Estimates, from a fitted model

For each compound: ML-estimated band gap E_g [eV]; ML-estimated formation enthalpy [eV atom⁻¹]; ML-estimated melting point [K]
WOs3Ag2S10 | 0.47 -0.43 1280
Al0.6In0.4N | 3.23 -1.0 2120
Ca0.44Sn0.56Se | 1.23 -1.2 1310
Cs2Cd0.02Cu0.98Cl4 | 2.04 -1.7 672
Sm0.6Tb0.4Te3Cu3 | 0.39 -0.68 1359
Mn0.04TePb0.96 | 0.35 -0.36 1171
GaTlGeS4 | 2.71 -0.66 999
TbZn3Ni6O19 | 1.20 -1.2 1251
Al2SiPbSe6 | 2.29 -0.79 1139
AgCs2As | 1.31 -0.45 847
CuCdGeSe4 | 1.42 -0.44 1029
Gd3Se2NO11 | 4.37 -2.3 1351
Cu2Cs3Cl7 | 2.08 -1.6 683
In0.92B0.08N | 1.12 -0.13 1586
RbBa2BBr2O3 | 5.73 -2.8 1267
Gd0.97Al0.03V2BiO8 | 2.65 -2.5 1478
As3IrPbS8 | 1.48 -0.29 853
W2InS4Cl | 1.58 -0.76 1313
Ag3AsP2Se11 | 1.72 -0.12 677
cubic Dy2Ir1.6Tc0.4O7 (Fd-3m) | 0.86 -2.4 1883
Na2In3S2 | 1.49 -0.69 811
monoclinic Se0.04S0.96 (P2_1/c) | 2.58 -0.01 353
Ag0.51Ni1.49SiO4 | 3.43 -2.0 1597
tetragonal Sm0.5Nd0.5ZnAsO (P4/nmm) | 1.77 -2.0 1811
Ru0.97Ni0.03S2 | 1.31 -0.69 1855
SnSrNa2Te4 | 1.34 -1.0 1068
Cu2GeO2.2Se0.8 | 1.67 -0.9 1071
K3Y0.99Ce0.01N2O8 | 4.63 -1.6 975
strontium dodecaaluminate | 7.58 -3.5 1951
B2Cu2Cd2S5 | 2.36 -0.53 1186
Tl3.98Rb0.02SnI6 | 2.14 -0.60 637
Fe11NaO17 | 2.07 -1.7 1621